crystal; symmetry; system; method; remark; result
amorphous Sr₀.₈₈Al₀.₁₂O₁.₀₆; -; -; ML-r²SCAN with HSE06's shift; "a learned potential made the glass; this method failed a lab check"; estimated Tauc gap 3.87 eV
hexagonal Hf; P6₃/mmc; dilute Ru impurity; ML-DFT (r2SCAN); -; heat of solution from its element 0.50 eV
Ca3Nd2Al5; Pbcm; (110) surface; ML-DFT (r2SCAN); -; work function 2.99 eV
P-62m Pd2Si(10-10) on R-3c Ga2O3(0001); -; -; ML-r²SCAN+rVV10 with HSE06 band edges; this method failed a lab check; electron barrier 1.24 eV
orthorhombic Mo₂Ta₃AlB₄; Pmmm; -; ML-DFT (r2SCAN); -; energy of formation -0.68 eV/atom
tetragonal YbSc₂Zr; P4/mmm; -; ML-DFT (r2SCAN); -; energy of formation 0.09 eV/atom
triclinic Zn₂SbAuSeO₇; P1; -; ML-r²SCAN and r²SCAN+rVV10; -; static permittivity 9.7
R3̄m Bi₂Te₃(0001)/P6₃/mmc Al₅C₃N(0001); -; -; ML-r²SCAN+rVV10; this method failed a lab check; work of separation 0.34 J/m²
amorphous ZnOxNy (O:N = 95:5); -; -; ML-r²SCAN+rVV10; a learned potential made the glass; Young's modulus 87 GPa
monoclinic YScSe₃; C2/m; Zr(Sc); ML-DD-RSH-CAM; further charges may be stable; transition level above valence band (+1/0) 1.59 eV
Ti₀.₈Nb₀.₀₆B₀.₁₄ glass; -; -; ML-DFT (r2SCAN); a learned potential made the glass; density 4.83 g/cm³
R3c BaB2O4(11-20) on R-3m Al4C3(0001); -; -; ML-r²SCAN+rVV10 with HSE06 band edges; -; valence offset (film less substrate) -3.66 eV
tetragonal VSr₂BaF₅; P4/mmm; -; ML-r²SCAN+U; -; energy of formation -3.38 eV/atom
tetragonal CoRh₂Pt (100) surface; P4₂/mmc; -; ML-DFT (r2SCAN); -; surface energy 2.31 J/m2
tetragonal CuSi₈H₁₆S₄I; I4; -; ML-r²SCAN+rVV10; -; mean electron mass 1.24 m_e
Li5BS4; Pmmn; -; ML-r²SCAN+rVV10; -; static permittivity 7.7